These calculated values have been blurred a little, so none is exact

| Crystal | Space group | Case | Method | Defect-pair binding energy for Sc_Hf(-1) + H_i(-1) → Sc_Hf–H_i(-2) [eV] |
|---|---|---|---|---|
| HfO2 | Pca21 | Sc_Hf-H_i complex | approximate HSE06 | 0.13 |